Approximate values from a learned model for real and hypothetical materials (not calculations)

With ML-r²SCAN+rVV10, we obtain for IrF3(01-12) with a Li2O(111) overlayer (remark: this method failed a lab check) an interface separation energy of 1.3 J/m^2.
Calculations on cubic ZnS(110) with a Cs2PtC2(11-20) overlayer with ML-r²SCAN+rVV10 (remark: this method failed a lab check) yield an interface separation energy of 0.4 J/m^2.
Calculations on cubic TaN(100) with a LuS(100) overlayer with ML-r²SCAN+rVV10 (remark: this method failed a lab check) yield an interface separation energy of 1.5 J/m^2.
Calculations on ThO2(111) with a Ta2AlC(0001) overlayer with ML-r²SCAN+rVV10 (remark: this method failed a lab check) yield an interface separation energy of 1.7 J/m^2.
With ML-r²SCAN+rVV10, we obtain for Fd-3m La2Hf2O7(110) on C2/m CuAl(001), fit 2 (remark: this method failed a lab check) an interface separation energy of 1.3 J/m^2.
With ML-r²SCAN+rVV10, we obtain for InSe(0001) (P-6m2) with a LiC(011) overlayer (remark: this method failed a lab check) an interface separation energy of 0.2 J/m^2.
With ML-r²SCAN+rVV10, we obtain for I4/m Ta4N5(100) on Fm-3m PbS(111) (remark: this method failed a lab check) an interface separation energy of 1.4 J/m^2.
With ML-r²SCAN+rVV10, we obtain for V(100) with an AgCuS(100) overlayer (remark: this method failed a lab check) an interface separation energy of 3.4 J/m^2.
Calculations on SiC2N4(111) with a Sr3P4(010) overlayer with ML-r²SCAN+rVV10 (remark: this method failed a lab check) yield an interface separation energy of 1.2 J/m^2.
With ML-r²SCAN+rVV10, we obtain for SiTe2(10-10) with a CdZnTe2(100) [zincblende (110)] overlayer (remark: this method failed a lab check) an interface separation energy of 0.3 J/m^2.
With ML-r²SCAN+rVV10, we obtain for P63/mmc TlInS2(0001) on Pa-3 PtP2(100) (remark: this method failed a lab check) an interface separation energy of 0.5 J/m^2.
Calculations on cubic ZnS(110) with a Hf5Al3N(10-10) overlayer with ML-r²SCAN+rVV10 (remark: this method failed a lab check) yield an interface separation energy of 1.7 J/m^2.